Surrogate-model predictions.

At the ML-r2SCAN+rVV10 with HSE06 band edges level, hexagonal AlN (10-10) grown on fluorite ThO2 (110), fit 2 shows a hole barrier from AlN into ThO2 of 1.5 eV.
According to ML-r2SCAN+rVV10 with HSE06 band edges, cubic Mg3NF3 (100) grown on cubic RuS2 (100) has a hole barrier from Mg3NF3 into RuS2 of -0.6 eV.
At the ML-r2SCAN+rVV10 with HSE06 band edges level, R-3m CuRhO2(10-14) on Pnma Ca2Si(001) shows a hole barrier from CuRhO2 into Ca2Si of -1.1 eV.
According to ML-r2SCAN+rVV10 with HSE06 band edges, trigonal SrSb2O6 (11-20) grown on tetragonal CdGeAs2 (101) has a hole barrier from SrSb2O6 into CdGeAs2 of -3.5 eV.
At the ML-r2SCAN+rVV10 with HSE06 band edges level, chalcopyrite AgInTe2 (110) grown on orthorhombic LaInO3 (100) shows a hole barrier from AgInTe2 into LaInO3 of 2.2 eV.
At the ML-r2SCAN+rVV10 with HSE06 band edges level, tetragonal MgF2 (101) grown on tetragonal Cu2ZnGeS4 (110) shows a hole barrier from MgF2 into Cu2ZnGeS4 of -4.9 eV.
According to ML-r2SCAN+rVV10 with HSE06 band edges, tetragonal ZnSnP2 (100) grown on BaSc2O4 (001) (Pnma) has a hole barrier from ZnSnP2 into BaSc2O4 of 2.5 eV.
At the ML-r2SCAN+rVV10 with HSE06 band edges level, Fm-3m HgF2(100) on C2/c BiVO4(010) shows a hole barrier from HgF2 into BiVO4 of -1.2 eV.
According to ML-r2SCAN+rVV10 with HSE06 band edges, cubic C (100) grown on cubic GeTe (100) has a hole barrier from C into GeTe of -1.4 eV.
According to ML-r2SCAN+rVV10 with HSE06 band edges, tetragonal AlInP2 (100) [zincblende (110)] grown on monoclinic In2Ge2O7 (110) has a hole barrier from AlInP2 into In2Ge2O7 of 3.0 eV.
According to ML-r2SCAN+rVV10 with HSE06 band edges, trigonal Nd2O2Se (0001) grown on monoclinic TiS3 (001) (remark: 4f levels left out) has a hole barrier from Nd2O2Se into TiS3 of 0.7 eV.
At the ML-r2SCAN+rVV10 with HSE06 band edges level, tetragonal Bi2O2Te (103) grown on cubic ZnSe (110) shows a hole barrier from Bi2O2Te into ZnSe of 0.7 eV.